Estimated by a model fitted to DFT

{"formula": "hafnium diselenide (0001) with a neodymium hexaboride (111) overlayer", "xc": "estimated r2SCAN+rVV10", "remark": "this method failed a lab check: work of separation", "work of separation [J/m²]": 0.46}
{"formula": "cesium hexachloroplatinate (111) with a lanthanum fluoride selenide (0001) overlayer", "xc": "estimated r2SCAN+rVV10", "work of separation [J/m²]": 0.35}
{"formula": "barium zinc fluoride (110) with a palladium monogermanide (011) overlayer", "xc": "estimated r2SCAN+rVV10", "remark": "this method failed a lab check: work of separation", "work of separation [J/m²]": 0.63}
{"formula": "strontium orthovanadate (0001) with a molybdenum mononitride (11-20) overlayer", "xc": "estimated r2SCAN+rVV10", "remark": "this method failed a lab check: work of separation", "work of separation [J/m²]": 1.89}
{"formula": "Nb(110) on C(001) (diamond structure)", "xc": "estimated r2SCAN+rVV10", "remark": "this method failed its lab check", "work of separation [J/m²]": 4.27}
{"formula": "Fm-3m YB12(110) on R-3c IrF3(01-12)", "xc": "estimated r2SCAN+rVV10", "remark": "this method failed a lab check: work of separation", "work of separation [J/m²]": 2.47}
{"formula": "PtAl(100) with a pentatungsten trisilicide (100) overlayer", "xc": "estimated r2SCAN+rVV10", "work of separation [J/m²]": 3.11}
{"formula": "strontium chloride (111) with a titanium nitride (100) overlayer", "xc": "estimated r2SCAN+rVV10", "remark": "this method failed a lab check: work of separation", "work of separation [J/m²]": 0.32}
{"formula": "indium nitride (11-20) with a barium magnesium niobate (10-12) overlayer", "xc": "estimated r2SCAN+rVV10", "work of separation [J/m²]": 0.92}
{"formula": "cesium bromide (110) with a LaNi2(110) overlayer", "xc": "estimated r2SCAN+rVV10", "remark": "this method failed a lab check: work of separation", "work of separation [J/m²]": 0.51}
{"formula": "manganese titanate (0001) with a nickel arsenide (10-10) overlayer", "xc": "estimated r2SCAN+rVV10", "remark": "this method failed a lab check: work of separation", "work of separation [J/m²]": 0.7}
{"formula": "I4/mmm Pt2Si(112) on I-42d CdSiAs2(110)", "xc": "estimated r2SCAN+rVV10", "remark": "this method failed a lab check: work of separation", "work of separation [J/m²]": 1.86}
{"formula": "P6422 TaSi2(0001) on Fm-3m Rb2Se(111)", "xc": "estimated r2SCAN+rVV10", "remark": "this method failed a lab check: work of separation", "work of separation [J/m²]": 0.47}
{"formula": "Cmcm MgTi2O5(110) on P212121 ZnO2H2(001)", "xc": "estimated r2SCAN+rVV10", "work of separation [J/m²]": 1.36}
{"formula": "rhombohedral lanthanum aluminate (11-20) with an YbHg(110) overlayer", "xc": "estimated r2SCAN+rVV10", "remark": "this method failed a lab check: work of separation", "work of separation [J/m²]": 1.48}
{"formula": "Pm-3m ThRh3(110) on Pm-3m LaCd(100)", "xc": "estimated r2SCAN+rVV10", "work of separation [J/m²]": 4.29}
{"formula": "molybdenum phosphide (10-11) with an AuSn(10-10) overlayer", "xc": "estimated r2SCAN+rVV10", "work of separation [J/m²]": 2.09}
{"formula": "gallium germanium telluride (0001) with a PdGa(100) overlayer", "xc": "estimated r2SCAN+rVV10", "remark": "this method failed a lab check: work of separation", "work of separation [J/m²]": 0.59}
{"formula": "P42/mnm RuO2(110) on P4/nmm LaOCl(001)", "xc": "estimated r2SCAN+rVV10", "remark": "this method failed a lab check: work of separation", "work of separation [J/m²]": 0.51}
{"formula": "Li2AgSb(110) with a ScPd3(100) overlayer", "xc": "estimated r2SCAN+rVV10", "remark": "this method failed a lab check: work of separation", "work of separation [J/m²]": 2.27}
{"formula": "ScPt(111) with a titanium monoselenide (10-10) overlayer", "xc": "estimated r2SCAN+rVV10", "work of separation [J/m²]": 1.82}
{"formula": "zinc metatitanate (0001) with a sodium nitrate (0001) overlayer", "xc": "estimated r2SCAN+rVV10", "work of separation [J/m²]": 0.43}
{"formula": "tetragonal molybdenum dioxide (100) with a LaPb3(100) overlayer", "xc": "estimated r2SCAN+rVV10", "work of separation [J/m²]": 1.82}
{"formula": "P63mc MoN(10-10) on Cmcm HfSi2(010)", "xc": "estimated r2SCAN+rVV10", "work of separation [J/m²]": 3.23}